We used a machine-learned model to estimate what the named method would give for every value below; these are not calculations or measurements. Some random noise has been added.

For reference, the ML-estimated HSE06 interstitial-to-cluster binding energy for a vacancy with four N on neighbouring lattice sites in Ge (Fd-3m) after capturing an interstitial vanadium atom (remark: all defects neutral) is 2.7 eV.
Here the complex binding energy (sum of the two neutral formation energies minus that of the neutral pair) for a complex of one Cu atom in place of a host Si atom and substitutional N on the Ge site at nearest-neighbour separation in SiGe is given by ML-estimated HSE06 as 2.2 eV.
Based on ML-estimated HSE06, the defect binding energy (pair and separate parts all uncharged, positive means bound) for a single Pd atom replacing Ge as a nearest neighbour of Ga occupying one Ge site in Ge is estimated at 0.02 eV.
For a cluster of three Sb and one Ga substituted next to a vacancy in germanium, ML-estimated HSE06 gives the total neutral-cluster binding energy as 5.4 eV.
Turning to a single Zr atom replacing Si and Cl at an interstitial site side by side in silicon, the ML-estimated HSE06 binding energy (separated minus paired, all defects neutral) amounts to 2.50 eV.
If you need the interstitial trapping energy for the BiV complex in germanium with the Hf interstitial attached (remark: all defects neutral), ML-estimated HSE06 gives about 2.8 eV.
We report the ML-estimated HSE06 neutral-state binding energy for a single Sb atom replacing Ge and substitutional In on the Si site side by side in SiGe, ordered as zinc blende (the real alloy is random) as 1.3 eV.
The entry for Ge (Fd-3m) with F occupying one Ge site sitting right next to Na on a host lattice site records the ML-estimated HSE06 neutral binding energy (referenced to the two isolated neutral defects, positive if pairing is favoured) as 3.3 eV.
The ML-estimated HSE06 result for the binding energy (drop in energy from two distant neutral defects to one neutral pair) of an extra F atom between lattice sites in the first coordination shell of one vanadium atom in an interstitial position in germanium is 1.4 eV.
